Neither calculated nor measured, every value below is a machine-learned model's estimate of what the named method would find. Some random noise has been added.

We report the ML-HSE06 cluster binding energy (isolated neutral vacancy and dopants minus the neutral cluster) for a dopant-vacancy complex of composition ZnSiV in germanium as 1.1 eV.
ML-r2SCAN puts the work of adhesion (energy per area to part the interface into relaxed surfaces, leaving the impurity where the energy is lower) for Fe(110) on MgSiN2(100) (β-NaFeO2 structure) with O at a coverage of 0.45 ML trapped beneath the film (remark: not checked against measurements) at 0.7 J/m².
The ML-HSE06 number for the defect-pair binding energy (all species neutral, positive for attraction) of substitutional Cl on the O site with Sc occupying one Ce site as its nearest neighbour in CeO2 (Fm-3m) is about 1.9 eV.
If you need the pair binding energy (neutral charge states, negative if unbound) for the N_Ge substitutional defect with a single Zn interstitial as its nearest neighbour in SiGe, ordered as zinc blende (the real alloy is random), ML-HSE06 gives 2.9 eV.
The interfacial work of separation (both surfaces relaxed, impurity retained by the one that binds it more strongly) that ML-r2SCAN+rVV10 assigns to the AgMg(110)/Mg-ended aluminium diboride-type MgB2(0001) boundary decorated with an amount of S equivalent to 0.17 ML (remark: this method has passed no lab check, and failed one on pairs that react) is 1.3 J/m2.
